Machine-learning estimates, not calculations

When In on Mo's site next to Na on Mo's site in 2H-MoS2 (P63/mmc) is calculated with estimated HSE06 (remark: shallow levels aren't counted), the transition level above valence band (-1/-2) is 0.33 eV.
We ran ML-estimated HSE06 on Mg substituting for Si neighboring a Co interstitial defect in zinc-blende Si0.5Ge0.5 (an ordered alloy) (remark: shallow levels aren't counted) and found that its transition level above valence band (0/-1) is 0.14 eV.
We ran ML-estimated HSE06 on Fe on Y's site next to interstitial Na in cubic Y2O3 (Ia-3) (remark: shallow levels aren't counted) and found that its transition level above valence band (+1/0) is 2.71 eV.
When As substituting for O neighboring La substituting for Hf in orthorhombic HfO2 (Pca21) is calculated with ML-HSE06, the binding energy (positive if they attract) (As_O(+3) + La_Hf(-1) → As_O–La_Hf(+2)) is 1.03 eV.